Approximate values from a learned model (not simulated directly):

formula; space group; functional; cohesive energy per atom [eV per atom]
CaSiAs2O6; C2, #5; ML-r2SCAN+rVV10; 5.34